Output of a DFT surrogate for possibly hypothetical materials (not calculations):

Calculations on the CdMgS (93.75% Cd)/In₀.₁₂₅Al₀.₇₅Ga₀.₁₂₅As₀.₇₅Sb₀.₂₅ interface, (001) orientation, at the in-plane lattice constant of GaAs with ML-HSE06 + spin-orbit coupling (remark: this method failed a lab check) yield a conduction-band offset (second layer minus the first layer) of 0.83 eV.

With ML-HSE06 + spin-orbit coupling, we obtain for In0.6875Al0.3125As/In0.25Al0.75As0.1875Sb0.8125 on In0.875Al0.125As(001) (remark: this method failed a lab check) a conduction-band offset (second layer minus the first layer) of 0.93 eV.

With ML-HSE06 + spin-orbit coupling, we obtain for GaAs0.75P0.1875Sb0.0625/Si0.21875Ge0.78125 on InAs(001) (remark: this method failed a lab check) a conduction-band offset (second layer minus the first layer) of -0.06 eV.

Calculations on the Zn₀.₉₃₇₅Mg₀.₀₆₂₅S₀.₁₂₅Se₀.₈₇₅/SiGe (37.5% Ge) interface, (110) orientation, at the in-plane lattice constant of GaAs with ML-HSE06 + spin-orbit coupling (remark: this method failed a lab check) yield a conduction-band offset (second layer minus the first layer) of -0.19 eV.

With ML-HSE06 + spin-orbit coupling, we obtain for the AlGaSb (75% Al)/InGaP (37.5% In) interface, (110) orientation, at the in-plane lattice constant of GaSb (remark: this method failed a lab check) a conduction-band offset (second layer minus the first layer) of -1.09 eV.

With ML-HSE06 + spin-orbit coupling, we obtain for the Al₀.₀₆₂₅Ga₀.₉₃₇₅As₀.₄₃₇₅Sb₀.₅₆₂₅/InP interface, (110) orientation, at the in-plane lattice constant of InP (remark: this method failed a lab check) a conduction-band offset (second layer minus the first layer) of -0.26 eV.

Calculations on Hg0.625Zn0.375Te/InSb on CdTe(001) with ML-HSE06 + spin-orbit coupling (remark: this method failed a lab check) yield a conduction-band offset (second layer minus the first layer) of 0.12 eV.

Calculations on the In₀.₁₈₇₅Al₀.₀₆₂₅Ga₀.₇₅As/InAlAs (6.25% In) interface, (001) orientation, at the in-plane lattice constant of InP with ML-HSE06 + spin-orbit coupling (remark: this method failed a lab check) yield a conduction-band offset (second layer minus the first layer) of 0.50 eV.

Calculations on In0.4375Ga0.5625As0.1875P0.8125/AlAs0.125P0.875 on Ge(110) with ML-HSE06 + spin-orbit coupling (remark: this method failed a lab check) yield a conduction-band offset (second layer minus the first layer) of -0.24 eV.

Calculations on the ZnCdSe (68.75% Zn)/Zn₀.₅₆₂₅Mg₀.₄₃₇₅S₀.₀₆₂₅Se₀.₆₈₇₅Te₀.₂₅ interface, (001) orientation, at the in-plane lattice constant of Zn₀.₇₅Cd₀.₂₅Se with ML-HSE06 + spin-orbit coupling (remark: this method failed a lab check) yield a conduction-band offset (second layer minus the first layer) of 0.52 eV.

Calculations on the GaAsP (43.75% P)/In₀.₈₁₂₅Ga₀.₁₈₇₅As₀.₁₈₇₅P₀.₈₁₂₅ interface, (001) orientation, at the in-plane lattice constant of GaAs with ML-HSE06 + spin-orbit coupling (remark: this method failed a lab check) yield a conduction-band offset (second layer minus the first layer) of -0.42 eV.

With ML-HSE06 + spin-orbit coupling, we obtain for In0.3125Ga0.6875P/AlAs0.5625P0.4375 on GaAs(001) (remark: this method failed a lab check) a conduction-band offset (second layer minus the first layer) of -0.34 eV.

Calculations on the GaAsP (87.5% P)/ZnS interface, (110) orientation, at the in-plane lattice constant of AlP with ML-HSE06 + spin-orbit coupling (remark: this method failed a lab check) yield a conduction-band offset (second layer minus the first layer) of -0.11 eV.

Calculations on the AlAs/Al₀.₆₈₇₅Ga₀.₃₁₂₅As₀.₅₆₂₅P₀.₄₃₇₅ interface, (110) orientation, at the in-plane lattice constant of GaAs with ML-HSE06 + spin-orbit coupling (remark: this method failed a lab check) yield a conduction-band offset (second layer minus the first layer) of 0.05 eV.

With ML-HSE06 + spin-orbit coupling, we obtain for the CdSe/MgSeTe (68.75% Te) interface, (001) orientation, at the in-plane lattice constant of GaSb (remark: this method failed a lab check) a conduction-band offset (second layer minus the first layer) of 1.52 eV.

Calculations on the Si₀.₄₀₆₂₅Ge₀.₅Sn₀.₀₉₃₇₅/Si interface, (001) orientation, at the in-plane lattice constant of Si₀.₂₅Ge₀.₇₅ with ML-HSE06 + spin-orbit coupling (remark: this method failed a lab check) yield a conduction-band offset (second layer minus the first layer) of -0.62 eV.

Calculations on Hg0.5Zn0.5Se/GaAs on In0.25Al0.75P(110) with ML-HSE06 + spin-orbit coupling (remark: this method failed a lab check) yield a conduction-band offset (second layer minus the first layer) of 0.88 eV.

With ML-HSE06 + spin-orbit coupling, we obtain for the AlPSb (93.75% Sb)/Hg₀.₁₂₅Zn₀.₅Cd₀.₃₇₅Se interface, (001) orientation, at the in-plane lattice constant of GaSb (remark: this method failed a lab check) a conduction-band offset (second layer minus the first layer) of -1.13 eV.

Calculations on the InGaAs (31.25% In)/GaAsP (25% P) interface, (001) orientation, at the in-plane lattice constant of In₀.₃₇₅Al₀.₆₂₅As with ML-HSE06 + spin-orbit coupling (remark: this method failed a lab check) yield a conduction-band offset (second layer minus the first layer) of 0.36 eV.

Calculations on the AlGaAs (68.75% Al)/Al₀.₁₈₇₅Ga₀.₈₁₂₅As₀.₉₃₇₅Sb₀.₀₆₂₅ interface, (001) orientation, at the in-plane lattice constant of AlAs₀.₈₇₅Sb₀.₁₂₅ with ML-HSE06 + spin-orbit coupling (remark: this method failed a lab check) yield a conduction-band offset (second layer minus the first layer) of -0.24 eV.

Calculations on the ZnO/AlGaN (6.25% Al) interface, (101̄0) orientation, at the in-plane lattice constant of GaN with ML-HSE06 + spin-orbit coupling (remark: this method failed a lab check) yield a conduction-band offset (second layer minus the first layer) of 0.41 eV.

With ML-HSE06 + spin-orbit coupling, we obtain for In0.25Al0.75N/In0.0625Al0.1875Ga0.75N on GaN(0001) (remark: this method failed a lab check) a conduction-band offset (second layer minus the first layer) of -0.04 eV.

Calculations on GaAs0.6875Sb0.3125/In0.0625Al0.8125Ga0.125As on InP(001) with ML-HSE06 + spin-orbit coupling (remark: this method failed a lab check) yield a conduction-band offset (second layer minus the first layer) of 0.37 eV.

With ML-HSE06 + spin-orbit coupling, we obtain for the AlGaAs (43.75% Al)/In₀.₂₅Al₀.₇₅As₀.₈₁₂₅P₀.₁₈₇₅ interface, (001) orientation, at the in-plane lattice constant of In₀.₀₆₂₅Ga₀.₉₃₇₅As (remark: this method failed a lab check) a conduction-band offset (second layer minus the first layer) of -0.16 eV.